Properties predicted by machine learning:

1. CaNbO3F (space group P-1): ML-r2SCAN meta-GGA elastic modulus c66 31.9 GPa